Calculated results with some random noise added

We ran approximate r²SCAN on vanadium migration by the interstitial mechanism in CaF2 [Fm-3m] (fluorite-type, charge +2, unpaired electrons: 3) (remark: r2SCAN's barrier changed by -0.35 eV from the smaller supercell to the larger, so it may not be converged in the cell's size) and found that its E_mig for 3D diffusion is 2.77 eV.